Approximate values from a learned model for real and hypothetical materials (not simulated directly)

a-Si0.4Al0.38Sc0.17Y0.05O0.886N0.543 was studied in ML-HSE (remark: a learned potential made the glass), where its predicted gap with tail states equals 4.16 eV.
Within ML-r²SCAN+rVV10 with HSE06 band edges, a film of HfTe2(0001) on ZrS3(001) (remark: this method failed a lab check) is found to have an electron barrier of 0.42 eV.
Within ML-r²SCAN, a-C62B17W21 (remark: a learned potential made the glass) is found to have a formation energy of 0.29 eV/atom.
A Li-for-Mg substitution in orthorhombic MgSrF4 [Cmc21] was studied in ML-HSE (remark: further charges may be stable), where its transition level above valence band (0/-1) equals 1.32 eV.
Within an ML model of the study of adsorption in HSE06+D4 (starting from r²SCAN's structures), orthorhombic In2CaO4 (001) [Pnma] is found to have an adsorption energy of F by HSE06+D4 of 0.69 eV.
Within ML-r²SCAN+D3, amorphous As32Ge10Sb12S46 (remark: a learned potential made the glass) is found to have a predicted gap without tail states of 1.77 eV.
Ca5Ge3 on ZnO(000-1) was studied in ML-r²SCAN, where its interface energy equals -2.15 J/m².
Within ML-r²SCAN, orthorhombic IrNiFeGe2 [Pmma] is found to have a predicted band gap of 0.00 eV.
the junction between InxGa1−xSb (x = 0.625) and InxAl1−xSb (x = 0.4375) (substrate: InSb(001)) was studied in ML-HSE06+SOC (remark: this method failed a lab check), where its hole barrier from the first layer into the second equals 0.21 eV.
Within ML-r²SCAN, cubic Pt2Y2O7 [Fd-3m] is found to have an electronic permittivity by r2SCAN of 6.43.
amorphous 81SiO2–13.1La2O3–6Ta2O5 (mol%) was studied in an ML model of a learned potential, where its density equals 3.67 g/cm³.
The (001) surface of CsRb3RuO4 [Pm] was studied in an ML model of the study of adsorption in HSE06+D4 (starting from r²SCAN's structures), where its adsorption energy of S by HSE06+D4 equals -1.17 eV.
Within ML-r²SCAN, tetragonal Ir2O5P (001) [I41/amd] is found to have a work function of 5.69 eV.
Within ML-r²SCAN with HSE06's shift, amorphous Sn78P9W8B5 oxide (remark: a learned potential made the glass; this method failed a lab check) is found to have a predicted Tauc gap of 3.00 eV.
amorphous Al74Y16Hf10 oxynitride with 40% N was studied in ML-r²SCAN (remark: a learned potential made the glass), where its static dielectric constant equals 12.5.
the junction between InxGa1−xAs (x = 0.25) and AlAs1−xSbx (x = 0.5) (substrate: InP(110)) was studied in ML-HSE06+SOC (remark: this method failed a lab check), where its hole barrier from the first layer into the second equals 0.11 eV.